Compound  Space group  System  Functional  Remark  Result
Ti0.7Hf0.3O1.71N0.19/GaN  -  -  ML-r2SCAN with hybrid band edges  a learned potential made the glass; this method failed a lab check  electron barrier 0.59 eV
B0.69Ge0.21Ti0.1O1.66 glass  -  -  ML-r2SCAN with HSE06's shift  a learned potential made the glass; this method failed a lab check  estimated Tauc gap 5.14 eV
strontium indium zirconium nitride SrIn2ZrN4  I-42m  Sr-site vacancy  ML-HSE  further charges may be stable  transition level above valence band (0/-1) 0.76 eV
GaSb/Al0.8125Ga0.1875Sb heterojunction grown on In0.6875Ga0.3125As(001)  -  -  ML-HSE06+SOC  this method failed a lab check  electron barrier from the first layer into the second 0.05 eV
V5Si3 on α-Ga2O3(0001)  -  -  ML-r2SCAN with HSE06 band edges  this method failed a lab check  electron barrier 0.31 eV
ordered In0.75Ga0.25Sb  P-43m  -  ML-HSEsol  -  static permittivity 16.0
zircon-type gadolinium vanadate  -  -  ML-r²SCAN  -  mean lattice thermal conductivity with one isotope of each element at 300 K by the Boltzmann equation in r2SCAN 8.2 W/(m K)
Pb(111)/ML PtTe2 junction  -  -  ML-r2SCAN+rVV10  -  unrelaxed work of separation 0.53 J/m²